Estimates, from a fitted model

Columns: ML-estimated Debye temperature θ_D [K]; ML-estimated maximum zone-centre phonon frequency [cm⁻¹]; ML-estimated room-temperature thermal conductivity [W/(cm K)]; ML-estimated Young's modulus [GPa]; ML-estimated Vickers hardness H_V [GPa]
Ta0.9V0.1SnS2 (tantalum vanadium tin sulfide) 234 405 0.147 81 2.69
intermetallic AlAu2Ni [Fm-3m] 202 229 0.333 93 2.61
SnCu2Rh 290 213 0.480 139 3.59
Ta0.75Nb0.25Fe1.14Te3 (tantalum niobium iron telluride) 184 261 0.0154 53 2.18
intermetallic Ce(Bi3Ru)4 171 197 0.0087 83 2.05
Sc7C2I12O 169 643 0.0128 36.0 2.18
SmSbGa5 249 236 0.143 78 3.23
intermetallic Nb1.3Ru0.7 389 268 0.246 243 5.1
intermetallic Ni0.83Yb0.17 [Fm-3m] 350 312 0.384 182 3.78
Nb2.7Al1.3 418 391 0.155 223 7.6
LuCuSb2 202 179 0.233 73 2.46
intermetallic Ba0.2Sr0.8Pb3 133 131 0.143 46.6 0.93
intermetallic YbNiCo 231 248 0.146 107 3.96
Al13Mg 441 332 0.95 84 1.92
Ga0.61Ni0.437W0.023Co0.93 [Pm-3m] 355 283 0.205 173 4.24
Cs5Pb2O6 (cesium lead oxide) 159 543 0.0076 31.9 1.56